Machine-learning estimates, not calculations

cubic Rb2TeCl6 (111)/cubic ZrO2 (111) by ML-r²SCAN+rVV10 → work of separation 0.38 J/m²
chalcopyrite CuBS2 (103)/cubic BeS (110) by ML-r²SCAN+rVV10 → work of separation 0.52 J/m²
cubic La (111)/SiC (111)B [F-43m] by ML-r²SCAN+rVV10 (remark: this method failed a lab check: work of separation) → work of separation 3.71 J/m²
Pnma NiSi(001) on Fddd SrN6(011) by ML-r²SCAN+rVV10 (remark: this method failed a lab check: work of separation) → work of separation 0.67 J/m²